Approximate values from a learned model for real and hypothetical materials

[ML-r²SCAN+rVV10] I41/amd MoB(001) on Im-3m Fe(111) (remark: this method failed a lab check): work of separation W_sep = 4.54 J/m^2
[ML-HSE06 hybrid DFT] SnTiMoO6 in P42nm, tetragonal: predicted VBM–CBM gap = 1.54 eV
[ML-r²SCAN+rVV10] Sr3Al3Br4Cl8 in P2/c, monoclinic (remark: without LO-TO splitting): ω_max(Γ) = 499 1/cm
[ML-r²SCAN+rVV10] amorphous As11Ga5Te84 (remark: a learned potential made the glass): ΔEf = 0.08 eV/atom
[ML-r²SCAN with HSE06's shift] amorphous Si-Ca-O-N (cation ratio Si:Ca = 83:17, N/(N+O) = 0.16) (remark: a learned potential made the glass; this method failed a lab check): predicted Tauc band gap = 5.92 eV
[an ML model of the study of adsorption in HSE06+D4 (starting from r²SCAN's structures)] Y2Al3Sn in Pmm2, (100) surface: adsorption energy ΔE_N calculated with HSE06+D4 = -1.82 eV
[ML-r²SCAN+rVV10] amorphous B66Ni34 oxynitride with 15% N (remark: a learned potential made the glass): ρ = 2.92 g/cc
[ML-r²SCAN+rVV10] Im-3m Li(111) on R3m InGaZnO4(11-20) (remark: this method failed a lab check): work of separation W_sep = 2.59 J/m^2